Output of a DFT surrogate (not first-principles results):

Ba2ZnMoO6 (space group I4/m) was studied in ML-r2SCAN, where its optical dielectric constant calculated with r2SCAN equals 5.01.